Estimates from a network trained on simulations for real and hypothetical materials (not simulated directly)

Calculations on Cu (111) deposited on ZrSi (210) with ML-r2SCAN+rVV10 (remark: this method failed a lab check) yield a work of separation of 2.94 J/m².

With ML-r2SCAN+rVV10, we obtain for Pd (001) deposited on TiC (001) (remark: this method failed a lab check) a work of separation of 3.29 J/m².

Calculations on Ir (001) deposited on ZnO (10−10) with ML-r2SCAN+rVV10 (remark: this method failed a lab check) yield a work of separation of 2.21 J/m².

With ML-r2SCAN+rVV10, we obtain for Pt(111) on Ti-ended TiB2(0001) (aluminium diboride structure) (remark: this method failed a lab check) a work of separation of 6.21 J/m².